compound & symmetry & theory & energy of nitrogen adsorption with the revised Perdew–Burke–Ernzerhof (RPBE) functional [eV] \\
\hline
(110) Ni2NbMg surface & Fm-3m, No. 225 & ML-RPBE & -1.67 \\